Machine-learning estimates (not simulated directly).

When CaIr2C2 in I4/mmm is calculated with ML-DFT-r2SCAN, the R at the reflectance dip is 35.2 %. When orthorhombic Ti₆AgGa₂ in No. 71 is calculated with ML-DFT-r2SCAN, the ε_2^inter(3 eV) is 13.7. When cubic Mn₂W in No. 227 is calculated with ML-DFT-r2SCAN, the total density of states (TDOS) at E_F is 0.79 per eV per atom. When cubic BaSrMgWO₆ in No. 216 is calculated with ML-DFT-r2SCAN, the zero-point vibrational energy (ZPVE) is 60.1 meV per atom. We ran ML-DFT-r2SCAN on RaMgF4 in Cmcm and found that its A_U is 0.95. We ran ML-DFT-r2SCAN on cubic HfMn in No. 221 and found that its DOS at the Fermi level (SOC included) is 1.10 per eV per atom. We ran ML-DFT-r2SCAN on triclinic ThTa₃TiSb₃O₁₉ in No. 2 and found that its m_e*[001] is 1.09 mₑ. We ran ML-DFT-r2SCAN on SrCu2SiSeS3 in P1 and found that its phonon free energy at 50 K is 36.3 meV per atom.